Estimates from a network trained on simulations for materials that may not exist (not simulated directly):

Calculations on BiNi2AlO6 (P-3c1, #165) with ML-r²SCAN+U and HSE06 yield an α_e of 14.8 Å³ per formula unit.
With ML-r²SCAN and r²SCAN+rVV10, we obtain for LiBaSb (P6_3/mmc, #194) an α_e of 16.0 Å³ per formula unit.
Calculations on DyMoO4Cl (C2/m, #12) with ML-r2SCAN yield an α_e of 13.2 Å³ per formula unit.
Calculations on YSbSe3 (P21/m) with ML-HSE06 yield an α_e of 24.8 Å³ per formula unit.
With ML-r2SCAN, we obtain for Zn2InNbN4 (Pmn2_1, #31) an α_e of 16.5 Å³ per formula unit.
Calculations on Ca3Ga2O6 (I4/mmm, #139) with ML-r2SCAN yield an α_e of 15.3 Å³ per formula unit.
With ML-HSE06, we obtain for BaTiInO6 (Amm2, #38) an α_e of 15.5 Å³ per formula unit.
With ML-r2SCAN, we obtain for BaLa2SnO6 (P4/nbm, #125) an α_e of 19.7 Å³ per formula unit.
Calculations on Sr3MoO6 (C2/m) with ML-r2SCAN yield an α_e of 18.3 Å³ per formula unit.
With ML-HSE06, we obtain for Zr9Ge3N16 (C2/m, #12) an α_e of 51.7 Å³ per formula unit.
Calculations on YSbPbO4F4 (C2) with ML-HSE06 yield an α_e of 15.1 Å³ per formula unit.
With ML-HSE06, we obtain for CaThNb2O8 (I-4, #82) an α_e of 19.4 Å³ per formula unit.
Calculations on Ca5CdS6 (P-1, #2) with ML-HSE06 yield an α_e of 37.0 Å³ per formula unit.
With ML-HSE06, we obtain for BaGa2Ge2S7 (Pmc2_1, #26) an α_e of 41.0 Å³ per formula unit.
With ML-r2SCAN, we obtain for Sr5(PO4)3F (P63/m) an α_e of 25.9 Å³ per formula unit.
With ML-HSE06, we obtain for KGaS2 (R-3m) an α_e of 11.5 Å³ per formula unit.